Machine-learning estimates, not calculations

Within ML-estimated r2SCAN+rVV10, I-42d ZnCN2(110) on Fd-3m Ge(110) is found to have an ideal work of separation (W_sep) of 0.78 J/m².

P63/mmc V2AlC(0001) on Cmcm BaCu4S3(010) was studied in ML-estimated r2SCAN+rVV10 (remark: this method failed a lab check: work of separation), where its ideal work of separation (W_sep) equals 2.46 J/m².

Within ML-estimated r2SCAN+rVV10, Fm-3m BaO(100) on Cmmm CdUO4(010) is found to have an ideal work of separation (W_sep) of 0.51 J/m².

CuZn(110) on TaB(111) was studied in ML-estimated r2SCAN+rVV10 (remark: this method has passed no lab check, and failed one on pairs that react), where its separation work equals 3.3 J/m².

P21/c TaON(100) on P4/nmm Ba2OTe(001) was studied in ML-estimated r2SCAN+rVV10, where its ideal work of separation (W_sep) equals 0.77 J/m².

P63/mmc Er(0001) on P-4m2 InGaSb2(100) [zincblende (110)] was studied in ML-estimated r2SCAN+rVV10 (remark: this method failed a lab check: work of separation), where its ideal work of separation (W_sep) equals 2.19 J/m².

Within ML-estimated r2SCAN+rVV10, a film of CuMnAs(100) (P4/nmm) on PdTe(101̄1) (P6₃/mmc) is found to have an ideal work of separation (W_sep) of 1.71 J/m².

a film of YZn(111) (Pm3̄m) on MgI₂(0001) (P3̄m1) was studied in ML-estimated r2SCAN+rVV10 (remark: this method failed a lab check: work of separation), where its ideal work of separation (W_sep) equals 0.45 J/m².

Pm-3m LaZn(110) on P-4m2 InGaSb2(001) [zincblende (100)] was studied in ML-estimated r2SCAN+rVV10 (remark: this method failed a lab check: work of separation), where its ideal work of separation (W_sep) equals 1.69 J/m².

Within ML-estimated r2SCAN+rVV10, a film of NbRu(110) (P4/mmm) on Co₂B(101) (I4/mcm) is found to have an ideal work of separation (W_sep) of 4.89 J/m².

a film of CdP₂(010) (Pna2₁) on AlGaN₂(010) (Pmc2₁) [wurtzite (10-10)] was studied in ML-estimated r2SCAN+rVV10, where its ideal work of separation (W_sep) equals 1.07 J/m².

Within ML-estimated r2SCAN+rVV10, a film of Zr₂Ni(101) (I4/mcm) on Ta₅B₆(010) (Cmmm) is found to have an ideal work of separation (W_sep) of 4.78 J/m².

a film of Cr₃C(001) (Pnma) on SrPd₅(101̄0) (P6/mmm) was studied in ML-estimated r2SCAN+rVV10, where its ideal work of separation (W_sep) equals 4.98 J/m².

a film of Sb₂Te₃(0001) (R3̄m) on Ag₅SbS₄(110) (Cmc2₁) was studied in ML-estimated r2SCAN+rVV10, where its ideal work of separation (W_sep) equals 0.3 J/m².

Fm-3m Au(111) on R-3m CuGaO2(11-20) was studied in ML-estimated r2SCAN+rVV10 (remark: this method failed a lab check: work of separation), where its ideal work of separation (W_sep) equals 1.26 J/m².

4H SiC(10-10) on I41/amd YVO4(110) was studied in ML-estimated r2SCAN+rVV10, where its ideal work of separation (W_sep) equals 2.22 J/m².